Properties predicted by machine learning (not simulated directly)

- MgScTi2Bi4 (space group Imma): ML-r²SCAN estimated band gap 0.00 eV
- hexagonal KTi5O4 (space group P6_3mc): ML-r2SCAN+rVV10 estimated band gap 0.00 eV